formula; symmetry; case; functional; remark; result
AlNbO4; C2/m; Ru on Al's site; an ML model of the study of a defect (r2SCAN, against HSE06's band edges, with one trapped carrier's self-interaction removed); further charges may be stable; defect formation energy at mid-gap under the most favorable growth conditions 0.45 eV
P42/mnm ZnF2(100) on I4/mmm XeF2(110); -; -; ML-r2SCAN+rVV10 with HSE06 band edges; -; valence band offset ΔEv (positive if lower in the substrate) -1.21 eV
CuHg2GaTe4; Pmn21; -; ML-r2SCAN+rVV10; -; mh* 0.48 m0
diyttrium triselenide (Y₂Se₃); Ia-3; neutral point defect V_{Se}, Se-rich conditions; ML-r2SCAN+rVV10; -; defect formation enthalpy ΔHf 4.74 eV